Ba2EuTl2Br2Cl6 (P-1); ML-r²SCAN+rVV10 (remark: without LO-TO splitting); top zone-centre optical mode 198 cm-1
BaMgIn2Al (I-4m2); ML-DFT (r2SCAN); bulk modulus K 43.0 GPa
Ca2Pd5Zn2In (P4/mbm); ML-DFT (r2SCAN); E_f -0.66 eV per atom
non-crystalline SrO-MgO-La2O3-SiO2 (molar ratio 42.3:36.6:14.3:6.9); ML-DFT (r2SCAN) (remark: a learned potential made the glass); energy of formation per atom -3.05 eV per atom
Pd2Co3Zn (Cmmm), (010) surface; ML-DFT (r2SCAN); DFT-r2SCAN CH3 adsorption energy 0.69 eV
Ba3GeCoO6 (C2/c), (0 1 0) surface, from the bulk band edges; ML-DFT (r2SCAN); ionization energy 2.65 eV
SrSn0.25Ti0.75O3/PbHfO3 heterojunction, pseudomorphic on BiScO3(001); an ML model of a dielectric-dependent hybrid + spin-orbit coupling (remark: this method failed a lab check); ΔE_v (SrSn0.25Ti0.75O3 relative to PbHfO3) -0.76 eV
Cr4Ru3PtO16 (Pnma); ML-r²SCAN+U (remark: without LO-TO splitting); top zone-centre optical mode 758 cm-1